Read every value below as a machine-learned estimate of what the stated method would give, not as a calculation or measurement. Some random noise has been added.

The table lists the ML-estimated HSE06 defect-defect binding energy for the 1NN complex of the Br_O substitutional defect with an interstitial Pd atom in α-Al2O3 (remark: all defects neutral) as about 0.2 eV.
Here the binding energy (drop in energy from two distant neutral defects to one neutral pair) for Sc at a site normally held by Ge and substitutional Br on the O site in adjacent positions in the rutile GeO2 lattice is given by ML-estimated HSE06 as 3.6 eV.
System: an added Hf atom on top of the layer adjacent to an adsorbed Zr atom in monolayer WS2 (remark: all defects neutral); functional: ML-estimated HSE06; pairwise binding energy: about 1.1 eV.
If ML-estimated r2SCAN is used for Zn(0001) on rhombohedral trifluoride-type AlF3(11-20) with 0.29 ML of Cl where the two meet (remark: not checked against measurements), the resulting separation energy per unit area (after relaxation, impurity kept on the side that minimizes the energy) is 0.27 J/m².
